Approximate values from a learned model for real and hypothetical materials.

We ran ML-r²SCAN+U on Ni13Hg15O28 in P-3, #147 and found that its maximum sphere-projected spin moment is 1.7 Bohr magnetons.
We ran ML-r2SCAN on YFe2Ga2C in P4/mmm and found that its maximum sphere-projected spin moment is 2.1 Bohr magnetons.
When CrTeS4 in P2/m, #10 is calculated with ML-r²SCAN+rVV10, the maximum sphere-projected spin moment is 2.5 Bohr magnetons.
We ran ML-r2SCAN on Cd2Cr3Zn4Ac18Se14S28 in P-1, #2 and found that its maximum sphere-projected spin moment is 2.9 Bohr magnetons.
We ran ML-r2SCAN on ZrGa3Ir6Rh2 in R-3m and found that its maximum sphere-projected spin moment is 0.4 Bohr magnetons.
When Cu3KGe2Te2Se4 in P-1, #2 is calculated with ML-r2SCAN, the maximum sphere-projected spin moment is 0.5 Bohr magnetons.
When Mo2ZnNa3O9 in C2, #5 is calculated with ML-r²SCAN+U, the maximum sphere-projected spin moment is 0.6 Bohr magnetons.
We ran ML-r²SCAN+U on Mo2CrFe3O12 in P-1, #2 and found that its maximum sphere-projected spin moment is 3.9 Bohr magnetons.
When MnZn3Te4 in P-43m, #215 is calculated with ML-r2SCAN, the maximum sphere-projected spin moment is 4.3 Bohr magnetons.
We ran ML-r²SCAN+U on RuAg4Ti2HfO10 in P3, #143 and found that its maximum sphere-projected spin moment is 1.2 Bohr magnetons.
When Ir8MoV3 in P1, #1 is calculated with ML-r2SCAN, the maximum sphere-projected spin moment is 0.7 Bohr magnetons.
We ran ML-r2SCAN on Al5LaCo6 in Cmmm, #65 and found that its maximum sphere-projected spin moment is 0.9 Bohr magnetons.
We ran ML-r²SCAN+U on Na2ZnNiO4 in C2/m and found that its maximum sphere-projected spin moment is 1.1 Bohr magnetons.
We ran ML-r2SCAN on Ga4Ni3MnY2 in P-4m2, #115 and found that its maximum sphere-projected spin moment is 3.6 Bohr magnetons.
We ran ML-r2SCAN on Mn7Ba8GeS8O4F8 in C2/m, #12 and found that its maximum sphere-projected spin moment is 4.1 Bohr magnetons.
We ran ML-r2SCAN on WPt14RuPd2Th in P4/mmm, #123 and found that its maximum sphere-projected spin moment is 1.7 Bohr magnetons.
We ran ML-r²SCAN+rVV10 on UHBr6 in P-1, #2 and found that its maximum sphere-projected spin moment is 1.2 Bohr magnetons.
When Zr3Pt3Fe4 in I-43d is calculated with ML-r2SCAN, the maximum sphere-projected spin moment is 2.9 Bohr magnetons.
We ran ML-r2SCAN on Co3NiSi4 in R3, #146 and found that its maximum sphere-projected spin moment is 0.4 Bohr magnetons.
When GaU3 in P-6m2 is calculated with ML-r2SCAN, the maximum sphere-projected spin moment is 1.1 Bohr magnetons.
We ran ML-r²SCAN+U+rVV10 on CuKCl3 in Pbcn, #60 and found that its maximum sphere-projected spin moment is 0.6 Bohr magnetons.
We ran ML-r2SCAN on Cr2Rh5Pd in Amm2 and found that its maximum sphere-projected spin moment is 2.7 Bohr magnetons.
We ran ML-r²SCAN+U on MnSnF6 in P-1 and found that its maximum sphere-projected spin moment is 4.3 Bohr magnetons.
We ran ML-r²SCAN+U on Cr2Ca9Ba3O13 in P2_1, #4 and found that its maximum sphere-projected spin moment is 3.1 Bohr magnetons.